{"formula": "KNaNpTe3", "sg": "Cmcm", "xc": "ML-r2SCAN+rVV10", "hole effective mass mh* [m₀]": 2.04}
{"formula": "Ba₁₄ThTi₆O₂₈", "sg": "R3, rhombohedral", "case": "oxygen vacancy diffusion, ion charge: 2, path: the easiest", "xc": "ML-HSE06 on a learned potential's paths", "Em [eV]": 0.65}
{"formula": "Tl₂FeAs₄Se₈(001) surface", "sg": "P4₂/nmc, tetragonal", "xc": "ML-r2SCAN+rVV10", "surface energy per unit area [J/m^2]": 0.26}
{"formula": "PtTe contact to 1L WSe₂", "xc": "ML-r2SCAN+rVV10 with HSE06 band edges", "remark": "this method failed a lab check", "n-type SBH [eV]": 1.25}
{"formula": "LaCu₂Si₂", "sg": "C2/m, monoclinic", "xc": "ML-r²SCAN", "electrical resistivity at 300 K [μΩ-cm]": 17.2}
{"formula": "Cs₄Dy₃BiS₈", "sg": "R3̄m, rhombohedral", "xc": "ML-r²SCAN", "remark": "without LO-TO splitting", "highest-frequency Γ mode without LO–TO splitting [1/cm]": 282}
{"formula": "ScPdGe₄", "sg": "Pmma, orthorhombic", "xc": "ML-r²SCAN", "predicted Eg [eV]": 0.00}
{"formula": "Ba₂SrAl₂N₄", "sg": "P1̄, triclinic", "case": "neutral V(N), μ_N at the N-rich limit", "xc": "ML-r²SCAN", "formation energy E_f [eV]": 3.69}
{"formula": "Zn₃TiO₅", "sg": "Pca2₁, orthorhombic", "xc": "ML-r²SCAN", "predicted Eg [eV]": 2.08}
{"formula": "Fm-3m SrSe(100) on Fm-3m Cu(111)", "xc": "ML-r2SCAN+rVV10", "remark": "this method failed a lab check", "work of separation [J/m^2]": 1.07}
{"formula": "Ibam Ba₂ZnAs₂ (010)/Immm CsS (101) heterostructure, lattice match 2", "xc": "ML-r2SCAN+rVV10 with HSE06 band edges", "VBM of Ba₂ZnAs₂ relative to CsS [eV]": 1.85}
{"formula": "RbKTl₂I₄", "sg": "P2/m, monoclinic", "xc": "ML-HSE", "predicted Eg [eV]": 3.69}
{"formula": "amorphous Zn₀.₆La₀.₄O₁.₂ on a GaN substrate", "xc": "ML-r2SCAN with hybrid band edges", "remark": "a learned potential made the glass; this method failed a lab check", "ΔEc (Zn₀.₆La₀.₄O₁.₂ minus GaN) [eV]": 0.48}
{"formula": "Ca₆BrN₃Cl₂", "sg": "P3̄, trigonal", "xc": "ML-r²SCAN", "remark": "without LO-TO splitting", "highest-frequency Γ mode without LO–TO splitting [1/cm]": 483}
{"formula": "Pnma CaSc₂O₄ (100) on top of Amm2 BaTiO₃ (100)", "xc": "ML-r2SCAN+rVV10", "remark": "this method failed a lab check", "work of separation [J/m^2]": 1.74}
{"formula": "Au₂Zn₂Pt", "sg": "Cmc2₁, orthorhombic", "xc": "ML-r²SCAN", "plasma frequency [eV]": 5.81}
{"formula": "Zn₂AlCoO₄", "sg": "P4/mmm, tetragonal", "xc": "ML-r²SCAN", "compression modulus [GPa]": 180}
{"formula": "amorphous SiO2/HfO2 with an oxide layer of 75% Th and 25% Ta", "xc": "ML-r²SCAN", "remark": "a learned potential made the glass; this method failed a lab check; the HfO2 is largely crystalline", "Vth shift [V]": -0.331}
{"formula": "P63/mmc Co(10-10) on P-3m1 La2O3(01-11)", "xc": "ML-r2SCAN+rVV10", "remark": "this method failed a lab check", "work of separation [J/m^2]": 1.43}
{"formula": "K2AuP", "sg": "Cmcm", "case": "Sr on K's site", "xc": "ML-r2SCAN+rVV10 with HSE06 band edges", "remark": "further charges may be stable", "charge-state transition level (+/0) referenced to the VBM [eV]": 1.46}
{"formula": "Ir2Ga3", "sg": "P-3m1", "xc": "ML-r²SCAN", "E_f [eV per atom]": -0.42}
{"formula": "a-SiSrAlON (19.2 at.% Si, 12.5 at.% Sr, 10 at.% Al, 42.5 at.% O and 15.7 at.% N)", "xc": "an ML model of a learned potential", "mass density ρm [g/cc]": 3.34}
{"formula": "CaLu on amorphous HfO2", "xc": "ML-r²SCAN", "remark": "a learned potential made the glass", "unrelaxed Wad [J/m^2]": 3.36}
{"formula": "ScMn₂CoAg₈(010) surface", "sg": "Cm, monoclinic", "xc": "ML-r²SCAN", "vacuum work function [eV]": 4.21}